Rough figures, taken from calculations and perturbed at random.

For reference, the approximate r2SCAN+rVV10 unrelaxed separation energy per unit area for monolayer GeS on Au(100) is 1.48 J/m².
In approximate HSE06, the binding energy (neutral defects, > 0 is attractive) associated with the Ti(Hf)–Al(Hf) center in monoclinic hafnium oxide (#14) is about 0.76 eV.
The approximate r2SCAN+rVV10 with HSE06 band edges data give the barrier height for electrons going from the bottom layer to the top layer for an InOBr/CH van der Waals heterostructure as -3.38 eV.
System: interstitial Ag (Ag(i)) diffusion in 4H-silicon carbide (charge state +1); functional: approximate r2SCAN; upper-bound estimate of the three-dimensional migration energy barrier: about 1.3 eV.
Within the approximate r2SCAN+rVV10 with HSE06 band edges approximation, the barrier height for holes going from the bottom layer to the top layer for WSi2N4 on HfNCl (remark: this method failed a lab check: barrier for holes) takes the value -1.33 eV.
Applied to interstitial S (S(i)) diffusion in zircon-type hafnium silicate (charge state -2) (remark: In r2SCAN a form with the displaced host atom further from the guest, or the host further rearranged, lies up to 0.7 eV below the lowest compact form), approximate r2SCAN gives the upper-bound estimate of the three-dimensional migration energy barrier as about 0.43 eV.
Approximate r2SCAN 3D migration barrier for interstitial Ti (Ti(i)) diffusion in zinc-blende indium phosphide (charge state +2, unpaired electrons: 2): 0.96 eV.
We consider the Y(Hf)–La(Hf) center in m-hafnium oxide (remark: the host may rearrange around La_Hf–Y_Hf(0)), for which the approximate HSE06 binding energy (neutral defects, > 0 is attractive) is about 0.66 eV.
The predicted highest transition state energy for dopant hopping for migration of the F(O)–Vac(O) pair in rock-salt magnesium oxide (charge state +1) (remark: At the highest saddle the closed shell isn't the lowest electronic state), using approximate r2SCAN, is about 4.09 eV.
In the case of the O(i)–Si(Al) center in corundum (alumina), the transition level (-/3-) below Ec from approximate HSE06 is 0.32 eV.
According to approximate HSE06+SOC, the barrier height for electrons going from the first layer to the second layer for the AlP–GaP heterointerface, coherently strained to (001)-oriented GaAs0.125P0.875 equals 0.27 eV.
Going by approximate r2SCAN+rVV10 with HSE06 band edges, the ΦBp for Fm-3m Ag(111) on R-3 BiI3(0001) (remark: this method failed a lab check: a barrier's change between two metals on one substrate) should be 2.01 eV.
Approximate r2SCAN predicts the interface segregation energy E_seg with respect to bulk Si for substitutional Se on Ge or Si sites at the Si0.75Ge0.25/Si(110) interface (1.19 × 10¹⁴ atoms per square centimeter) (remark: the alloy is an ordered stand-in) to be -0.09 eV.
When interstitial Sn (Sn(i)) diffusion in diamond-cubic germanium (charge state +2) is treated with approximate r2SCAN, the 3D migration barrier is about 1.6 eV.
The ΦBn that approximate r2SCAN with HSE06 band edges assigns to the NbB–AlP(001) interface (remark: this method failed its lab check) is about 0.76 eV.
We consider the Si-on-Si0.75Ge0.25(001) heterojunction with Be incorporated on an interfacial Ge or Si lattice site (1.66 × 10¹⁴ atoms per square centimeter) (remark: the alloy is an ordered stand-in), for which the approximate r2SCAN interface segregation energy E_seg with respect to bulk Si is -0.3 eV.
For a system consisting of the Vac(B)–Mg(B) center in hexagonal boron nitride (remark: Mg_B–v_B(-2) may not be converged; Mg_B–v_B(-3) may not be converged; Mg_B–v_B can rearrange into a lower defect), the approximate PBE0 triple acceptor level (2-/3-) above Ev is about 5.48 eV.
In the approximate r2SCAN+rVV10 with HSE06 band edges description of Mo0.25W0.75Te2 on MoSe2 (remark: this method failed a lab check: barrier for holes), the barrier height for holes going from the bottom layer to the top layer is -0.79 eV.
